ML-r2SCAN+rVV10 predicts that a P-42₁m BaSe₃(100)/R-3 MgPSe₃(0001) junction (remark: this method failed a lab check) has an interface separation energy of 0.23 J m-2.